# Output of a DFT surrogate for known or invented materials (not simulated directly)

We ran ML-r2SCAN on Ga dissolved in Cu at 400 K and found that its Gibbs free energy of grain boundary segregation is -0.23 eV.
We ran ML-r2SCAN+rVV10 on the (310) surface of Ca3Y4Sc2S12 in C2/c and found that its IP is 5.57 eV.
When amorphous PbO-TeO2-Lu2O3 (30.2 mol% TeO2 and 11.7 mol% Lu2O3, balance PbO) is calculated with ML-r2SCAN+rVV10 (remark: a learned potential made the glass), the energy of formation is -1.75 eV/atom.
When CaYCo4Si2 in P-6m2 is calculated with ML-r2SCAN, the unscreened plasma frequency is 4.10 eV.